# Learned estimates of DFT results for real and hypothetical materials (not first-principles results)

| formula | space group | theory | distance to the next valence band of its spin [eV] |
|---|---|---|---|
| Fe$_{4}$OF$_{11}$ | C2 | ML-r²SCAN+U | 0.277 |
| Ca3ZnV4O14 | Pmm2 | ML-DFT (r2SCAN) | 0.012 |
| Mo$_{2}$FeVF$_{8}$ | P$\bar{1}$ | ML-r²SCAN+U | 0.117 |
| C$_{18}$H$_{26}$CuN$_{4}$Se$_{4}$S$_{2}$ | P$\bar{1}$ | ML-r²SCAN+rVV10 | 0.270 |
| La6Ho2NbCuMo2O18 | P2_1 | ML-r²SCAN+U | 0.009 |
| OsAgKBr$_{6}$ | P1 | ML-r²SCAN+rVV10 | 0.203 |
| VNbSe$_{4}$ | P2/c | ML-r²SCAN+U | 0.020 |
| Pt$_{2}$Cr$_{5}$Ti$_{2}$La$_{5}$O$_{22}$ | P2$_{1}$ | ML-r²SCAN+U | 0.012 |